Output of a DFT surrogate for known or invented materials:

Re impurity in Mo at T = 900 K | ML-DFT (r2SCAN) | free energy of solute segregation to grain boundaries -0.27 eV
Mg impurity in Co at T = 700 K | ML-DFT (r2SCAN) | free energy of solute segregation to grain boundaries -0.52 eV
Y impurity in Ni at T = 800 K | ML-DFT (r2SCAN) | free energy of solute segregation to grain boundaries -1.67 eV
N in Co at 650 K | ML-DFT (r2SCAN) | free energy of solute segregation to grain boundaries -0.62 eV